| Crystal | Symmetry | System | Theory | Remark | Result |
|---|---|---|---|---|---|
| Ag2Ta4O11 | R-3c | - | ML-r²SCAN | - | estimated band gap 3.0 eV |
| Sr8MgV3Co10Ge3O32 | P2_1/m | - | ML-r2SCAN+U | - | hole mass 10 m_e |
| Ge20Si12Te68 glass | - | - | ML-r2SCAN+D3 | a learned potential made the glass | formation energy 0.1 eV/atom |
| InPS4 | I-4 | v_In^{0}, In-rich growth conditions | ML-r2SCAN+rVV10 | - | formation energy 4.0 eV |
| 51.3Bi2O3–16.8Nb2O5–31.9BaO glass (mol%) | - | - | ML-r2SCAN+rVV10 | a learned potential made the glass | Young's modulus 41 GPa |
| BaLi4Y2O7 | Fddd | - | ML-r²SCAN | - | static dielectric constant 18 |
| (Dy,Ge)Ox-inserted amorphous SiO2/HfO2 (inserted cations: 75% Dy, 25% Ge) | - | - | ML-r²SCAN | a learned potential made the glass; this method failed a lab check; the HfO2 is largely crystalline | threshold shift -0.31 V |
| La3WO6(GaO3) | P63 | - | ML-r²SCAN | - | hole mass 7 m_e |
| Hf3Rh5 on AlGaN2(0001) | - | - | ML-r²SCAN | - | interface energy 1.7 J/m² |
| amorphous La33Al30Si26Mg11 oxide | - | - | ML-HSE | a learned potential made the glass | estimated gap with tail states 5.5 eV |
| CaZnS2 (001) surface | P-4m2 | - | ML-r2SCAN+rVV10 | - | surface energy 0.6 J/m2 |
| ScAlCO (10-10) surface | P6_3mc | - | ML-r²SCAN | - | surface energy 1.7 J/m2 |